Output of a DFT surrogate for real and hypothetical materials (not simulated directly)

Hf23.7La18.6O22.5N35.2 glass / ML-r2SCAN+rVV10 (remark: a learned potential made the glass) / density 8.11 g/cm^3
AlU2O2(001) slab (#139) / ML-r2SCAN / work function Φ 3.44 eV
Lu4MnGe3O14 (#166) / ML-r2SCAN / enthalpy of formation -2.86 eV per atom
Cu2Ge2TeSe3 (#5), Cu vacancy (V(Cu)), at the chemical potential limit most favorable to the defect / ML-r2SCAN with HSE06 band edges (remark: further charges may be stable) / defect formation energy E^f for a mid-gap Fermi level 0.09 eV
NiFe (#166) / ML-PBEsol / resistivity ρ at 300 K 4.25 micro-ohm cm
Nd2S2Se (P-3m1), temperature: 300 / ML-r2SCAN+rVV10 / average LTC at 300 K excluding isotope scattering, from r2SCAN Boltzmann transport calculations 4.8 W/mK
NaSbO3/PbSn0.5Ti0.5O3 on Y0.5Bi0.5GaO3(001) / an ML model of a dielectric-dependent hybrid + spin-orbit coupling (remark: this method failed a lab check) / VBO (first layer relative to the second layer) -1.76 eV
germanium-arsenic-antimony-tellurium glass (17 at.% Ge, 32 at.% As, 32 at.% Sb and 19 at.% Te) / ML-r2SCAN+rVV10 (remark: a learned potential made the glass) / density 5.61 g/cm^3
hexagonal zinc oxide (10-10)/monoclinic yttrium orthosilicate (20-1) junction / ML-r2SCAN+rVV10 (remark: this method failed a lab check) / work of separation 1.43 J/m2
β-Al0.25In0.5Ga1.25O3/β-Ga2O3 interface, strained to β-In0.25Ga1.75O3 (001) / an ML model of a dielectric-dependent hybrid + spin-orbit coupling (remark: this method failed a lab check) / VBO (first layer relative to the second layer) 0.09 eV
4H-SiC(0001)–gadolinium diboride interface / ML-r2SCAN / areal energy density of the interface 1.51 J/m2
Be(0001) on In2O3(110) (bixbyite structure) / ML-r2SCAN+rVV10 with HSE06 band edges / n-type SBH -0.44 eV